Properties predicted by machine learning (not simulated directly).

We ran ML-r2SCAN on Lu₁₂Ta₃ReO₂₈ (C2) and found that its ΔE_f is -3.56 eV/atom.
We ran ML-r²SCAN+rVV10 on LiZr₂RhIrCuSn₂ (R3m) and found that its ΔE_f is -0.69 eV/atom.